Q: What does ML-PBEsol give for Mg2Pt3In [P4/mmm]?
A: The resistivity at 300 K is 5.0 μΩ cm.

Q: What does ML-r2SCAN give for the (11-20) surface of Ba5Hf4ZrO15 [R3c]?
A: The surface energy is 1.41 J/m2.

Q: What does ML-r2SCAN give for La as a dilute alloying solute in body-centered cubic W?
A: The heat of solution from its element is 4.82 eV.

Task: estimate the ML-r2SCAN result for Ge3Se2S [C2/m].
Answer: formation energy -0.15 eV/atom

Q: What does ML-r2SCAN+D4 give for ScPSe3 [P21/m]?
A: The mean lattice thermal conductivity with one isotope of each element at 300 K by the Boltzmann equation in r2SCAN is 4.2 W/(m K).

Task: estimate the ML-RPBE result for a (100)-oriented surface of ZnAuAg2 [I4/mmm].
Answer: adsorption energy of N by RPBE 1.88 eV

Q: What does ML-r2SCAN give for amorphous Co73Ta21B6 (remark: a learned potential made the glass)?
A: The density is 11.39 g/cm³.

Q: What does ML-r2SCAN+D3 give for amorphous Sb24As9Si18Se49 (remark: a learned potential made the glass)?
A: The estimated gap without tail states is 1.61 eV.